Estimated by a model fitted to DFT

crystal; method; separation work [J/m2]
L12 NbIr₃ (111)/cubic ScPd₃ (110) interface; estimated r²SCAN+rVV10; 3.89
orthorhombic Pt₂Ge₃ (100)/CsCl-type TbZn (110) interface; estimated r²SCAN+rVV10; 3.03
I4/mmm BaO2(001) on P-1 HfZrO4(001) [baddeleyite (001)]; estimated r²SCAN+rVV10; 1.06
antifluorite Ir₂P (110)/cubic MgPd (100) interface; estimated r²SCAN+rVV10; 3.19